Machine-learning estimates, not calculations

LaB6(111) (calcium hexaboride structure) with a Sc(0001) overlayer by ML-r2SCAN+rVV10 (remark: this method has passed no lab check, and failed one on pairs that react) -> separation work 2.81 J/m2
Mg(10-10) deposited on NdAlO3(10-11) by ML-r2SCAN+rVV10 (remark: this method failed a lab check: work of separation) -> ideal work of separation (W_sep) 1.21 J/m2
Cmcm CaTi2O4(010) on Fm-3m K2PtCl6(100) by ML-r2SCAN+rVV10 (remark: this method failed a lab check: work of separation) -> ideal work of separation (W_sep) 1.16 J/m2
Fm-3m CdF2(111) on C2/c MgGeO3(11-1) by ML-r2SCAN+rVV10 -> ideal work of separation (W_sep) 1.16 J/m2